HfNiZnAl in #187 by ML-DFT (r2SCAN) → plasma energy ħω_p 3.87 eV
Sc$_2$ZrCu$_6$ in #191 by ML-DFT (r2SCAN) → plasma energy ħω_p 4.72 eV
CoB4 in Pmmn by ML-r2SCAN, from the Fermi surface → direction-averaged plasma frequency 2.79 eV
Al$_2$VPd in #123 by ML-DFT (r2SCAN) → plasma energy ħω_p 3.02 eV
Sr$_2$Pr$_3$CuSi$_4$Ni$_{12}$ in #82 by ML-DFT (r2SCAN) → plasma energy ħω_p 2.02 eV
GdHg$_2$ in #191 by ML-DFT (r2SCAN) → plasma energy ħω_p 4.81 eV
Al6Ag2Fe in Amm2 by ML-DFT (r2SCAN) → plasma energy ħω_p 3.67 eV
La$_4$PtGa$_3$ in #25 by ML-DFT (r2SCAN) → plasma energy ħω_p 2.42 eV
In$_3$Ga$_2$ in #186 by ML-DFT (r2SCAN) → plasma energy ħω_p 7.84 eV
YZn$_2$Al$_5$ in #71 by ML-DFT (r2SCAN) → plasma energy ħω_p 5.54 eV
SrNi2Rh in Pmmn by ML-DFT (r2SCAN) → plasma energy ħω_p 2.71 eV
UOs$_2$Si$_2$ in #139 by ML-DFT (r2SCAN) → plasma energy ħω_p 3.16 eV
V$_4$NiB$_4$Pt$_2$Rh in #71 by ML-r2SCAN, from the Fermi surface → direction-averaged plasma frequency 2.74 eV
InSb$_2$Se$_3$ in #12 by ML-r2SCAN+rVV10 → plasma energy ħω_p 1.19 eV
Mn5Ga3 in P63/mcm by ML-DFT (r2SCAN) → plasma energy ħω_p 3.26 eV
Mn$_8$IrPt$_7$ in #139 by ML-DFT (r2SCAN) → plasma energy ħω_p 3.02 eV
Mg$_3$Fe$_2$Ag$_3$Sn$_{16}$Ru$_6$ in #44 by ML-DFT (r2SCAN) → plasma energy ħω_p 1.79 eV
Y$_3$ScGa$_2$Pt$_4$ in #189 by ML-DFT (r2SCAN) → plasma energy ħω_p 3.52 eV
ScNiGaAs in #129 by ML-DFT (r2SCAN) → plasma energy ħω_p 4.40 eV
Zr$_9$TlW$_4$C$_9$ in #83 by ML-r2SCAN, from the Fermi surface → direction-averaged plasma frequency 2.63 eV
VPdNiRu in Pmmm by ML-DFT (r2SCAN) → plasma energy ħω_p 4.49 eV
Y$_4$Ir$_3$Ag in #25 by ML-DFT (r2SCAN) → plasma energy ħω_p 3.30 eV
YSc$_2$Se$_4$ in #10 by ML-r2SCAN, from the Fermi surface → direction-averaged plasma frequency 3.31 eV
Sc$_2$Ni$_2$Ga in #71 by ML-DFT (r2SCAN) → plasma energy ħω_p 4.10 eV